- HfMg₂Ga₈Te₄P₈O₂ [R3m], O vacancy (V(O)), defect formation energy minimized over growth conditions: ML-r²SCAN with HSE06 band edges (remark: further charges may be stable) energy of defect formation with the Fermi level at the gap centre 1.04 eV
- amorphous 48.2SiO₂-34.1HfO₂-15.3Al₂O₃-2.4Sc₂O₃ (mol%): ML-r²SCAN+rVV10 (remark: a learned potential made the glass) ρ 4.63 g cm⁻³
- amorphous Hf85Fe15 oxide: ML-r²SCAN+rVV10 (remark: a learned potential made the glass) ρ 9.05 g cm⁻³
- Na₂Mg₈GeBi₆P₂ [P1̄]: ML-HSE06 predicted bandgap 0.55 eV
- crystalline Ir₃W on a-ZrO₂, interfacial oxygen 7 nm⁻²: ML-r2SCAN (remark: a learned potential made the glass; this method failed a lab check) EWF 5.57 eV
- (0 1 0)-oriented Y₁₄Mn₃Bi₇B₃C₂ surface [Pnc2]: ML-r2SCAN r2SCAN Ead(OH) -2.52 eV
- ZnSc₂O₄ [R3̄]: ML-r²SCAN0 (remark: without LO-TO splitting) highest Γ-point phonon frequency 714 cm-1
- Ti [P6/mmm], dilute V solute: ML-r2SCAN impurity solution energy relative to its pure element 0.48 eV